Output of a DFT surrogate for real and hypothetical materials (not calculations).

CdS0.5625Te0.4375/In0.625Ga0.375As0.125P0.875 on AlP0.125Sb0.875(001) was studied in ML-HSE06+SOC (remark: this method failed a lab check), where its ΔEc (In0.625Ga0.375As0.125P0.875 relative to CdS0.5625Te0.4375) equals -0.06 eV.
monoclinic Rb2TeS4(20-1) surface (space group C2/m) was studied in ML-r²SCAN+rVV10, where its ionization potential equals 4.23 eV.